Surrogate-model predictions (not calculations)

crystal, space group, method, result
Ni6Sr2P, "C2/m, no. 12", ML-DFT (r2SCAN), least unscreened plasma energy over polarisations 2.16 eV
Ca2PtZn3Ga4, P-4m2, ML-DFT (r2SCAN), absorption of a small sphere in water (400 to 700 nm) 21.9 μm²/μm³